Surrogate-model predictions for real and hypothetical materials

With ML-G0W0 with spin-orbit coupling, we obtain for LaY$_3$(BO$_3$)$_4$ [R32, no. 155] a predicted band-gap energy of 7.90 eV.
With ML-r²SCAN+rVV10, we obtain for amorphous Ta52Ba30Ge18 oxide (remark: a learned potential made the glass) a tensile modulus of 64 GPa.